Machine-learning estimates, not calculations

Within ML-predicted r²SCAN+rVV10, R-3m PtCoO2(01-12) on C2/m TiO(20-1) is found to have a work of separation per unit area of 3.23 J/m2.

Within ML-predicted r²SCAN+rVV10, Ba(110) on Al-ended LiAlO2(101) (γ-LiAlO2 structure) (remark: this method failed a lab check: a work of adhesion's change between two substrates) is found to have an interface separation energy of 1.63 J/m2.